Estimates, from a fitted model

ML-estimated enthalpy of formation from the elements [eV/atom]
Zr2N (zirconium nitride) is -1.4
Zr0.7Ba0.3O2 (zirconium barium oxide) is -3.6
Na2ReF6 is -2.7
Ca3AsH2I3Br2 is -1.4
BiO (bismuth oxide) is -1.0
ScF2 (scandium fluoride) is -3.7
CdCuSe2 is -0.41
intermetallic HfAl0.6Zn2.4 is -0.35
Y10C14 (yttrium carbide) is -0.43
CuSe2S5 is -0.03
MnBi0.03Sb1.97Te4 is -0.24
NiSeCl4 is -0.67
TiCo2Sb is -0.46
SrAl2La2O7 is -3.6
K2SnCl4 (potassium tin chloride) is -1.8
Rb2TaF7 (C2/c) is -3.4